# Neural-network predictions for known or invented materials

Task: estimate the ML-r2SCAN+rVV10 result for In4Te2S (No. 58) (temperature: 300).
Answer: κL (avg., isotopically pure, 300 K, r2SCAN-BTE) 0.62 W/m-K

Task: estimate the ML-r2SCAN+rVV10 result for the (100) surface of NaLi2MnTe4 (P21/c).
Answer: work function φ 4.93 eV

Q: What does an ML model of the study of a defect (r2SCAN, against HSE06's band edges) give for substitutional lithium on the mercury site (Li_Hg) in Ca2YAgHg2O6 (No. 11) (remark: further charges may be stable)?
A: The defect formation energy (DFE) with EF at the center of the band gap, under defect-favoring growth conditions is 0.73 eV.

Task: estimate the ML-r2SCAN+rVV10 result for BaCdMnTe3 (No. 63).
Answer: shear modulus 14.8 GPa

Q: What does ML-r²SCAN give for Mo3Ti (114) (No. 67)?
A: The work function φ is 4.55 eV.

Q: What does an ML model of the study of adsorption in HSE06 (starting from r2SCAN+rVV10's structures) give for BaCuSe2 (001) (No. 129)?
A: The energy of oxygen adsorption with the Heyd–Scuseria–Ernzerhof (HSE06) functional is 2.08 eV.

Task: estimate the ML-r2SCAN+rVV10 result for 2L-TiSiLu (remark: this method failed a lab check).
Answer: work of separation 0.392 J/m²

Q: What does ML-r²SCAN give for Zr2Pd3Ag (No. 99)?
A: The enthalpy of formation is -0.67 eV per atom.

Q: What does ML-HSE06 give for F on O's site in SrB2O4 (Pmna) (remark: further charges may be stable)?
A: The (1+/0) thermodynamic transition level above the valence band edge is 5.06 eV.

Q: What does ML-r2SCAN+rVV10 give for In0.67Te0.23S0.1 glass (remark: a learned potential made the glass)?
A: The Young's modulus E is 34.9 GPa.

Task: estimate the ML-DD-RSH-CAM result for substitutional tungsten on the hafnium site (W_Hf) in α-BaHf(PO4)2 (remark: further charges may be stable).
Answer: (0/1−) thermodynamic transition level above the valence band edge 6.31 eV

Q: What does ML-r2SCAN with HSE06 band edges give for substitutional oxygen on the nitrogen site (O_N) in BaCeW2N6 (No. 38) (remark: further charges may be stable)?
A: The (1+/0) thermodynamic transition level above the valence band edge is 1.31 eV.

Task: estimate the ML-r²SCAN result for Na2K2AgCl5 (011) (No. 71).
Answer: valence band maximum below the vacuum level 5.44 eV

Q: What does ML-r²SCAN give for B32Mo2W30Au (No. 5)?
A: The plasma frequency ωp is 3.34 eV.

Task: estimate the ML-r²SCAN result for Ca2NbN3 (No. 36).
Answer: high-frequency dielectric constant ε∞ 5.17

Q: What does ML-r2SCAN with hybrid band edges give for amorphous MgSe on InAlAs2 (remark: a learned potential made the glass; this method failed a lab check)?
A: The CBM of MgSe relative to InAlAs2 is 1.02 eV.

Q: What does ML-r2SCAN+rVV10 give for C14H19NO5 (No. 1)?
A: The me* is 8.4 m₀.

Task: estimate the ML-r2SCAN with HSE06 band edges result for titanium on the tin site (Ti_Sn) in TiSn2O6 (No. 15) (Δμ at the growth limit of lowest defect ΔHf) (remark: further charges may be stable).
Answer: formation energy with the Fermi level at midgap 0.02 eV

Q: What does ML-HSE06 give for substitutional indium on the selenium site (In_Se) in Cd14SnSe16 (No. 8) (remark: further charges may be stable)?
A: The (0/1−) thermodynamic transition level above the valence band edge is 1.46 eV.

Task: estimate the ML-r²SCAN result for LiBa4SbTe3 (No. 21) (remark: without LO-TO splitting).
Answer: ω_max(Γ) 263 cm⁻¹

Q: What does ML-r²SCAN give for BeGeN2 (010) (No. 26)?
A: The γ_surf is 1.41 J/m².

Task: estimate the ML-r2SCAN+rVV10 result for the SrTe(100) (Fm-3m)/NaBr(100) (Fm-3m) interface (remark: this method failed a lab check).
Answer: work of separation 0.41 J/m²

Task: estimate the ML-r2SCAN+rVV10 result for AgZr3Se4 (P2/c).
Answer: plasma frequency ωp 2.51 eV

Q: What does ML-r²SCAN give for RbHfAsS (P21/m)?
A: The compression modulus is 50.8 GPa.

Q: What does ML-r²SCAN give for KAgS (100) (No. 51)?
A: The valence band maximum below the vacuum level is 4.03 eV.

Task: estimate the ML-r²SCAN result for Sr8Al3Ni8Ge9 (11-1) (No. 2).
Answer: work function φ 3.13 eV

Q: What does ML-r²SCAN give for Ba3SrSb2O9 (No. 2)?
A: The electronic contribution to the dielectric constant from r2SCAN is 3.60.

Q: What does ML-r²SCAN give for Fe2CoSi29Pd7 (No. 1)?
A: The shear modulus is 54 GPa.

Q: What does ML-r²SCAN give for amorphous La60Si22Te18 oxide (remark: a learned potential made the glass)?
A: The estimated bandgap with tail states is 3.51 eV.

Q: What does ML-r²SCAN give for ScCu4Ga2 (No. 166)?
A: The estimated bandgap energy is 0.00 eV.

Task: estimate the ML-r2SCAN+rVV10, quasi-harmonic to first order result for CuGaAsSe (No. 4).
Answer: direction-averaged linear expansion coefficient αL(300 K) computed with the r2SCAN functional 7.8 10⁻⁶/K

Task: estimate the ML-r²SCAN result for a neutral vacancy on the vanadium sublattice (v_V) in vanadium disilicide (No. 12) (V-rich chemical potentials).
Answer: defect formation energy 3.18 eV